Approximate values: calculated results with some random noise added.

Modelling a Ga substitutional on Zn complexed with a S substitutional on O in B4 ZnO with approximate HSE06, one finds that the pair binding energy (Fermi energy at the conduction band edge, positive = bound) is -0.25 eV.
According to approximate HSE06, the pair binding energy (Fermi energy at mid-gap, positive = bound) for F on O's site next to interstitial H in wurtzite BeO (P63mc) equals about 0.25 eV.
The approximate HSE06 functional places the pair binding energy (Mo_In⁺³ + Fᵢ⁻¹ → (Mo_In–Fᵢ)⁺², positive = bound) for a Mo substitutional on In complexed with an interstitial F atom in bixbyite In₂O₃ (remark: Mo_In–F_i(+2) is lower with its parts further apart; F_i can rearrange into a lower defect) at about 1.1 eV.
For an In substitutional on Hf complexed with a S substitutional on O in m-HfO₂ (remark: a level of In_Hf–S_O may be missing), we find the approximate HSE06 pair binding energy (Fermi energy at the conduction band edge, positive = bound) to be about 0.27 eV.
Here the pair binding energy (Fermi energy at mid-gap, positive = bound) for Li on Ga's site next to S on O's site in beta-Ga2O3 (C2/m) (remark: Li_Ga–S_O(+4) has rearranged away from the named sites) is given by approximate HSE06 as 2.55 eV.
When antisite B on the N sublattice complexed with antisite B on the N sublattice in hexagonal BN is treated with approximate r²SCAN, the pair binding energy (B_N⁻¹ + B_N⁻¹ → (B_N–B_N)⁻², positive = bound) is about 1.3 eV.
Result for a Lu substitutional on Hf complexed with a Ti substitutional on Hf in monoclinic HfO₂, approximate HSE06 level, pair binding energy (Fermi level at the host's own trapped hole's level, positive = bound): 0.2 eV.
The pair binding energy (C_N⁻¹ + C_N⁻¹ → (C_N–C_N)⁻², positive = bound) obtained with approximate HSE06 for C on N's site next to C on N's site in Si2N2O (Cmc21) is -0.6 eV.
Applied to a substitutional C atom complexed with a substitutional N atom in diamond cubic Si, approximate HSE06 gives the pair binding energy (C_Si⁰ + N_Si⁻¹ → (C_Si–N_Si)⁻¹, positive = bound) as about 1.05 eV.
Approximate PBE0 pair binding energy (Hᵢ⁺¹ + Hᵢ⁺¹ → (Hᵢ–Hᵢ)⁺², positive = bound) for an interstitial H atom complexed with an interstitial H atom in β-Si₃N₄: -0.51 eV.
The approximate r²SCAN value of the pair binding energy (V_As⁺¹ + Hᵢ⁰ → (V_As–Hᵢ)⁺¹, positive = bound) for an As-site vacancy complexed with an interstitial H atom in c-BAs (remark: v_As–H_i can rearrange into a lower defect; v_As(+1) can rearrange into a lower defect) is about 3.25 eV.
The pair binding energy (N_S⁰ + V_S⁰ → (N_S–V_S)⁰, positive = bound) for a N substitutional on S complexed with a S-site vacancy in 2H-WS₂, according to approximate HSE06, is about 0.4 eV.
System: La on Hf's site next to W on Hf's site in HfZrO4 (Pc, an ordered alloy) (remark: some electrons of La_Hf–W_Hf(-4) may be the host's own; some electrons of W_Hf(-3) may be the host's own); functional: approximate r²SCAN; pair binding energy (La_Hf⁻¹ + W_Hf⁻³ → (La_Hf–W_Hf)⁻⁴, positive = bound): 0.25 eV.
Next is Al on Si's site next to C on O's site in α-quartz SiO2 (P3221), where approximate PBE0 puts the pair binding energy (Al_Si⁻¹ + C_O⁺² → (Al_Si–C_O)⁺¹, positive = bound) at about 3.08 eV.
